{"formula": "titanium lanthanum strontium oxide glass (Ti0.35La0.34Sr0.31O1.52)", "xc": "ML-r²SCAN with HSE06's shift", "remark": "a learned potential made the glass; this method failed a lab check", "estimated Tauc gap [eV]": 4.7}
{"formula": "InAlP2", "sg": "I-42d", "case": "interstitial Al, in the growth that favours it most", "xc": "ML-r²SCAN with HSE06 band edges", "remark": "further charges may be stable", "formation energy with Fermi level in mid gap [eV]": 3.5}